Properties predicted by machine learning for real and hypothetical materials (not simulated directly)

compound, space group, method, remark, result
gallium nitride (10-10) contacted by Y2In, -, ML-r2SCAN with HSE06 band edges, this method failed a lab check, electron barrier 0.92 eV
YCo2CuIrPt, Imma, ML-r²SCAN, -, shear modulus 67 GPa
TiMn3O8, No. 6, "ML-r2SCAN+U, with HSE06's ε∞", -, static permittivity 19.4
Ir2GeSi, No. 14, ML-r2SCAN+rVV10, -, shear modulus 86 GPa